Rough figures, taken from calculations and perturbed at random

Compound	System	Method	Remark	Complex binding energy for neutral pair from neutral constituents (> 0 is attractive) [eV]
beta-silicon nitride	B replacing Si adjacent to O replacing N	approximate HSE06	the host may rearrange around O_N(0)	5.63